Surrogate-model predictions

Formula  System  Method  Remark  Result
polar orthorhombic HfO2  one P atom in place of a host O atom paired with Cu occupying one Hf site at nearest-neighbour distance  ML-HSE06  shallow levels aren't counted  (0/-2) level measured from the valence band maximum 3.19 eV
hexagonal GaN  complex of an interstitial F atom and one Hf atom in place of a host Ga atom at nearest-neighbour separation  ML-HSE06  shallow levels aren't counted  location of ε(+1/0) above the valence band edge 0.23 eV
SiC  N_Si–V_Si pair carrying total charge -1, 3C  ML-r2SCAN  -  kinetic barrier to long-range diffusion 5.36 eV
sapphire (Al2O3)  Ge_Al substitutional defect adjacent to the Fe interstitial  estimated HSE06  shallow levels aren't counted  thermodynamic +1/0 level above the valence band 5.19 eV